A fitted model's guesses for possibly hypothetical materials (not simulated directly)

[ML-r2SCAN+U+rVV10] CuMnBr4 [I-4]: splitting between the lowest CB and the next like-spin CB = 3.49 eV
[ML-DFT (r2SCAN)] K2CeCu3F12 [R-3m]: splitting between the lowest CB and the next like-spin CB = 0.03 eV
[ML-r2SCAN+U] BaUNbO6 [P-31c]: splitting between the lowest CB and the next like-spin CB = 0.01 eV
[ML-r2SCAN+U] PbCuF6 [R-3]: splitting between the lowest CB and the next like-spin CB = 1.00 eV
[ML-r2SCAN+rVV10] CsCuUTe3 [Cmcm]: splitting between the lowest CB and the next like-spin CB = 0.05 eV
[ML-r2SCAN+U] CoSbO4 [I-4m2]: splitting between the lowest CB and the next like-spin CB = 0.16 eV
[ML-r2SCAN+U+rVV10] MnCuSnBr4Cl2 [P-42m]: splitting between the lowest CB and the next like-spin CB = 0.38 eV
[ML-DFT (r2SCAN)] CsCuF6 [R-3]: splitting between the lowest CB and the next like-spin CB = 0.03 eV